Output of a DFT surrogate for real and hypothetical materials (not simulated directly):

[ML-r2SCAN shifted to the HSE06 gap] monoclinic WMgO4 (space group #13): 589 nm refractive index = 2.13
[ML-r2SCAN+U shifted to the HSE06 gap] triclinic CoSr2F6 (space group #2): 589 nm refractive index = 1.52